Please note that all values here are machine-learned estimates of the indicated method's results, not actual calculations or measurements. Some random noise has been added.

The ML-estimated r2SCAN+rVV10 value of the relaxed separation work for a film of nickel(111) on ruthenium dioxide (110) (rutile structure) with C at a dose of 1.0e15 cm^-2 at the interface (remark: this method has passed no lab check, and failed one on pairs that react) is about 2.13 J m⁻².
We consider an interface holding 8.9 atoms of O per square nanometre between Cu3Au(111) and vanadium monoboride (101) (CrB structure) (remark: this method has passed no lab check, and failed one on pairs that react), for which the ML-estimated r2SCAN+rVV10 work of separation (relaxed separated slabs minus the joined interface, per unit area, with the impurity on its preferred side) is 0.25 J m⁻².
The short answer is that the ML-estimated r²SCAN relaxed separation work (lower of the values for leaving the impurity on the film or on the substrate) for a layer of antimony(0001) on a substrate of gallium nitride (11-20) (wurtzite structure) with 12.3 O atoms per square nanometre sandwiched between them (remark: not checked against measurements) is 0.1 J m⁻².
According to ML-estimated r2SCAN+rVV10, the work of separation after relaxation for Sr-ended strontium hafnate (010) (orthorhombic perovskite structure) coated with titanium(0001), with 0.43 ML of Ti at the boundary (remark: this method failed a lab check: a work of adhesion's change between two substrates) equals about 1.7 J m⁻².
Method: ML-estimated r²SCAN; property: relaxed separation energy per unit area; structure: zirconia(111) (baddeleyite structure) covered first with 12.1 atoms/nm² of S and then with chromium(110) (remark: not checked against measurements); value: about 0.00 J m⁻².
Applied to vanadium(110) in contact with zirconia(110) (polar orthorhombic hafnia structure) across an interface containing Mg impurities at 8.1e14 cm⁻² (remark: this method failed a lab check: a work of adhesion's change between two substrates), ML-estimated r2SCAN+rVV10 gives the film-substrate work of separation (including relaxation, with the impurity remaining on the surface where it is more stable) as 1.6 J m⁻².
The relaxed work of separation (cost per unit area of detaching the film, with the impurity on the more favourable face) for the interface between platinum(111) and zinc oxide (10-10) (wurtzite structure) containing Cr at 0.33 monolayer coverage (remark: not checked against measurements), according to ML-estimated r²SCAN, is about 2.3 J m⁻².
Applied to the tungsten(110)/Ta-ended tantalum nitride (10-12) (tungsten carbide structure) interface after the addition of an amount of O equivalent to 1.00 ML (remark: this method has passed no lab check, and failed one on pairs that react), ML-estimated r2SCAN+rVV10 gives the relaxed work of adhesion as 1.40 J m⁻².
Property: relaxed work of separation (cost per unit area of detaching the film, with the impurity on the more favourable face); system: a film of palladium(111) on potassium tantalate (110) (cubic perovskite structure) with Ti at 5.9 atoms per nm² at the interface (remark: not checked against measurements); ML-estimated r²SCAN value: 1.2 J m⁻².
The short answer is that the ML-estimated r²SCAN interfacial work of separation for the interface between rhenium(0001) and titanium dioxide (101) (rutile structure) containing F at 12.0 atoms per nm² (remark: not checked against measurements) is 0.4 J m⁻².
Method: ML-estimated r²SCAN; property: relaxed separation work (lower of the values for leaving the impurity on the film or on the substrate); structure: the gold(001)-on-palladium silicide (11-21) (Fe2P structure) interface carrying 5.6 O atoms per square nanometre (remark: not checked against measurements); value: 0.8 J m⁻².
Modelling zirconia(-111) (baddeleyite structure) covered first with Mg at an areal density of 13.5 nm^-2 and then with copper(111) (remark: this method failed a lab check: a work of adhesion's change between two substrates) with ML-estimated r2SCAN+rVV10, one finds that the work of adhesion (energy per area to part the interface into relaxed surfaces, leaving the impurity where the energy is lower) is 1.04 J m⁻².
